Co12Pr4Ca3Si3Ge10O3 (120) surface (Amm2, orthorhombic) by an ML model of the study of adsorption in HSE06+D4 (starting from r2SCAN's structures) => adsorption energy ΔE_F calculated with HSE06+D4 -1.9 eV
β-Ga2O3/β-Al1.25Ga0.75O3 heterojunction (substrate: β-Al0.75In0.25GaO3(−201)) by an ML model of a dielectric-dependent hybrid + spin-orbit coupling (remark: this method failed a lab check) => conduction band offset (β-Al1.25Ga0.75O3 relative to β-Ga2O3) 1.0 eV
Al0.9375Ga0.0625As0.75Sb0.25/In0.25Al0.625Ga0.125As heterojunction (substrate: GaAs(001)) by ML-HSE06 + spin-orbit coupling (remark: this method failed a lab check) => valence band offset (Al0.9375Ga0.0625As0.75Sb0.25 relative to In0.25Al0.625Ga0.125As) 0.2 eV
AlTi3B4N2 (10-10) surface (P63/mmc, hexagonal) by ML-r²SCAN => work function 3.8 eV
ordered Sr0.75Ca0.25Si2 (R32, rhombohedral) by ML-r²SCAN => predicted band-gap energy 0.0 eV
RhSeBr homobilayer by ML-r2SCAN+rVV10 (remark: this method failed a lab check) => work of adhesion (Wad) 0.28 J/m^2
LiCa3SiS3 (I-43m) by ML-r²SCAN => low-frequency dielectric constant 12
Sn4SrTe5 (105) surface (Immm, orthorhombic), from the bulk band edges by ML-HSE => ionization energy 4.0 eV